Machine-learning estimates, not calculations

crystal, theory, remark, W_sep [J/m2]
Pb(111) on CaMoO4(001) (scheelite structure), ML-estimated r²SCAN+rVV10, this method failed a lab check: a work of adhesion's change between two substrates, 0.34
Fm-3m NaI(100) on Fd-3m Gd2Ti2O7(100), ML-estimated r²SCAN+rVV10, -, 0.41
Al(001) deposited on NaTaO3(010), ML-estimated r²SCAN+rVV10, this method failed a lab check: a work of adhesion's change between two substrates, 0.62
tetragonal FePt(100) with an orthorhombic Y4C5(110) overlayer, ML-estimated r²SCAN+rVV10, -, 2.96
P4/mbm Hf3Si2(110) on R3m BaTiO3(11-20), ML-estimated r²SCAN+rVV10, this method failed a lab check: work of separation, 2.69
orthorhombic GdScO3(001) with a cubic ZnSe(110) overlayer, ML-estimated r²SCAN+rVV10, -, 1.31
orthorhombic YAlO3(001) with a cubic Cs2TeCl6(110) overlayer, ML-estimated r²SCAN+rVV10, -, 0.41
body-centered cubic V(110) with a fcc Cu(100) overlayer, ML-estimated r²SCAN+rVV10, -, 4.49
3R-CuCrO2(1-102) with a cubic CoAl2O4(100) overlayer, ML-estimated r²SCAN+rVV10, -, 1.97
tetragonal Cu2WS4(001) with a NaCl-type HgPo(100) overlayer, ML-estimated r²SCAN+rVV10, this method failed a lab check: work of separation, 0.26
orthorhombic Ca2SnO4(101) with a cubic ErAuSn(110) overlayer, ML-estimated r²SCAN+rVV10, -, 1.73
Sn(100) deposited on TaB(111), ML-estimated r²SCAN+rVV10, "this method has passed no lab check, and failed one on pairs that react", 2.31
orthorhombic GeS(100) with a tetragonal NiF2(100) overlayer, ML-estimated r²SCAN+rVV10, -, 0.34
hexagonal MoTe2(0001) with a hexagonal Ta4AlC3(0001) overlayer, ML-estimated r²SCAN+rVV10, this method failed a lab check: work of separation, 1.6
HfO2(011) (Pbca) with a hexagonal Ti(0001) overlayer, ML-estimated r²SCAN+rVV10, this method failed a lab check: work of separation, 2.71
cubic MgAu(110) with a tetragonal W2B(101) overlayer, ML-estimated r²SCAN+rVV10, -, 2.89
hexagonal Ti2InN(0001) with a hexagonal Zr5Al3C(0001) overlayer, ML-estimated r²SCAN+rVV10, -, 4.05
fcc Cu(110) with a cubic ScS(100) overlayer, ML-estimated r²SCAN+rVV10, -, 1.95
tetragonal AuI(001) with a trirutile-type Bi2MgO6(100) overlayer, ML-estimated r²SCAN+rVV10, -, 0.3
orthorhombic SrSi6N8(010) with a cubic Fe4N(111) overlayer, ML-estimated r²SCAN+rVV10, this method failed a lab check: work of separation, 3.18
hexagonal BaAgP(10-10) with a tetragonal Hf2Si(001) overlayer, ML-estimated r²SCAN+rVV10, this method failed a lab check: work of separation, 1.95
Ba(110) deposited on YAlO3(100), ML-estimated r²SCAN+rVV10, this method failed a lab check: a work of adhesion's change between two substrates, 0.94
rhombohedral ZnSnF6(01-12) with a trigonal La2O3(01-11) overlayer, ML-estimated r²SCAN+rVV10, -, 0.9
γ-Li3PO4(100) with a trigonal TiSe2(0001) overlayer, ML-estimated r²SCAN+rVV10, this method failed a lab check: work of separation, 0.29
face-centered cubic Pb(100) with an orthorhombic NiSi(001) overlayer, ML-estimated r²SCAN+rVV10, -, 1.62
cubic PbF2(111) with a hexagonal Zr5Al3C(0001) overlayer, ML-estimated r²SCAN+rVV10, this method failed a lab check: work of separation, 1.69
cubic ZnS(110) with a hexagonal CuScO2(11-20) overlayer, ML-estimated r²SCAN+rVV10, -, 0.9
cubic C(110) with an orthorhombic Ni2Si(001) overlayer, ML-estimated r²SCAN+rVV10, this method failed a lab check: work of separation, 4.31
A15 W(110) with a cubic Nb3Sn(110) overlayer, ML-estimated r²SCAN+rVV10, -, 6.22
C11b TaNi2(112) with an orthorhombic PdGe(101) overlayer, ML-estimated r²SCAN+rVV10, -, 3.45
hexagonal MoP(10-10) with a tetragonal Zr3Te(100) overlayer, ML-estimated r²SCAN+rVV10, -, 3.06
B2 HoHg(111) with a hexagonal Ti(10-11) overlayer, ML-estimated r²SCAN+rVV10, -, 2.92